Estimates, from a fitted model

For each compound: ML-estimated stiffness coefficient C33 [GPa]; ML-estimated thermal conductivity [W/(cm K)]
Ba3Be2V2O10 131 0.0267
Ga1 Na1 Se2 56 0.0162
F6 Mn1 Ru1 (R-3) 64 0.0249
HoFe2B2O 307 0.073
As1 In1 O4 157 0.106
Al1 Se1 32.2 0.143
B2 Ge1 Mo5 397 0.220
Cr0.05Pd0.95 218 0.403
Co1 Dy2 Ge2 In4 142 0.182
KI0.8H2.2F4 28.8 0.0075
Mg4 O15 P2 Ti3 225 0.0327
Ba4 F9 H3 Sn1 60 0.0121
Al2 C1 Ho1 Ni2 232 0.213
Mg0.3Sr0.7O 190 0.0387
Al2 C1 Lu1 Ni2 239 0.207
Bi3 Dy2 O7 163 0.0157